* BaAuGa2Sn [I4mm, No. 107]: ML-DFT-r2SCAN wavelength (dip in reflectance) 535 nm